Q: What does ML-r²SCAN+rVV10 give for wolframite InNbO4(110) on top of cubic Bi4Si3O12(110) (remark: this method failed a lab check)?
A: The work of interfacial separation is 1.15 J m⁻².

Q: What does ML-r²SCAN+rVV10 give for cubic SiGe(110) on top of enargite-type Cu3PSe4(010) (remark: this method failed a lab check)?
A: The work of interfacial separation is 1.32 J m⁻².

Task: estimate the ML-r²SCAN+rVV10 result for AlB2-type YSi2(10-10) on top of monoclinic As2S3(010) (remark: this method failed a lab check).
Answer: work of interfacial separation 0.42 J m⁻²

Task: estimate the ML-r²SCAN+rVV10 result for orthorhombic PtSi(101) on top of monoclinic AlNbO4(110) (remark: this method failed a lab check).
Answer: work of interfacial separation 0.98 J m⁻²

Q: What does ML-r²SCAN+rVV10 give for P42/mnm IrO2(110) on F-43m BN(110) (remark: this method failed a lab check)?
A: The work of interfacial separation is 1.67 J m⁻².

Q: What does ML-r²SCAN+rVV10 give for tetragonal SrWO4(001) on top of hexagonal HfB2(10-11) (remark: this method failed a lab check)?
A: The work of interfacial separation is 1.30 J m⁻².

Task: estimate the ML-r²SCAN+rVV10 result for cubic HfO2(111) on top of tetragonal AgInSe2(101) (remark: this method failed a lab check).
Answer: work of interfacial separation 0.53 J m⁻²

Q: What does ML-r²SCAN+rVV10 give for P6/mmm BaAg5(0001) on Cc Cu2SiSe3(010) (remark: this method failed a lab check)?
A: The work of interfacial separation is 1.22 J m⁻².

Q: What does ML-r²SCAN+rVV10 give for cubic TiC(100) on top of rhombohedral Sb(0001) (remark: this method failed a lab check)?
A: The work of interfacial separation is 0.64 J m⁻².

Task: estimate the ML-r²SCAN+rVV10 result for orthorhombic LaRh(010) on top of tetragonal AlInP2(112) [zincblende (110)], fit 2 (remark: this method failed a lab check).
Answer: work of interfacial separation 1.69 J m⁻²

Task: estimate the ML-r²SCAN+rVV10 result for rhombohedral TlBiTe2(0001) on top of tetragonal CuGaS2(101) (remark: this method failed a lab check).
Answer: work of interfacial separation 0.37 J m⁻²

Task: estimate the ML-r²SCAN+rVV10 result for bcc Nb(100) on top of tetragonal Sr2ZnN2(001) (remark: this method failed a lab check).
Answer: work of interfacial separation 1.93 J m⁻²

Q: What does ML-r²SCAN+rVV10 give for tetragonal Cu2CdSnS4(001) on top of defect chalcopyrite ZnIn2Se4(100) (remark: this method failed a lab check)?
A: The work of interfacial separation is 0.33 J m⁻².

Q: What does ML-r²SCAN+rVV10 give for cubic C(111) on top of cubic InP(110) (remark: this method failed a lab check)?
A: The work of interfacial separation is 2.99 J m⁻².

Task: estimate the ML-r²SCAN+rVV10 result for P63/mmc Hf(10-10) on Pnnm RuAs2(101) (remark: this method failed a lab check).
Answer: work of interfacial separation 4.25 J m⁻²

Task: estimate the ML-r²SCAN+rVV10 result for 1T-PtTe2(0001) on top of tetragonal Cs2HgO2(001) (remark: this method failed a lab check).
Answer: work of interfacial separation 0.25 J m⁻²

Q: What does ML-r²SCAN+rVV10 give for body-centered tetragonal In(110) on top of orthorhombic Pt3Ge2(101), fit 3 (remark: this method failed a lab check)?
A: The work of interfacial separation is 2.05 J m⁻².

Task: estimate the ML-r²SCAN+rVV10 result for P42/mnm MgF2(100) on P-1 Bi4O7(010) (remark: this method failed a lab check).
Answer: work of interfacial separation 0.31 J m⁻²

Task: estimate the ML-r²SCAN+rVV10 result for tetragonal BaTe2(101) on top of tetragonal V3B2(110) (remark: this method failed a lab check).
Answer: work of interfacial separation 2.61 J m⁻²

Q: What does ML-r²SCAN+rVV10 give for rhombohedral BaTiO3(11-20) on top of orthorhombic CrSBr(001) (remark: this method failed a lab check)?
A: The work of interfacial separation is 0.25 J m⁻².

Q: What does ML-r²SCAN+rVV10 give for cubic CoSi2(110) on top of cubic AlAs(110) (remark: this method failed a lab check)?
A: The work of interfacial separation is 1.90 J m⁻².

Q: What does ML-r²SCAN+rVV10 give for fcc Pb(110) on top of tetragonal MgSiAs2(101) (remark: this method failed a lab check)?
A: The work of interfacial separation is 0.81 J m⁻².

Task: estimate the ML-r²SCAN+rVV10 result for cubic GaAs(111)B on top of cubic SrMnO3(100) (remark: this method failed a lab check).
Answer: work of interfacial separation 1.94 J m⁻²

Q: What does ML-r²SCAN+rVV10 give for body-centered tetragonal In(110) on top of bcc Mo(110) (remark: this method failed a lab check)?
A: The work of interfacial separation is 2.75 J m⁻².